Estimates for ideal, clean interfaces

In(110)/NdHg(100) by ML-predicted r2SCAN+rVV10 → work of separation 2.2 J/m2
Fm-3m MgS(100) on Pnma Sr2Sn(100) by ML-predicted r2SCAN+rVV10 → work of separation 0.57 J/m2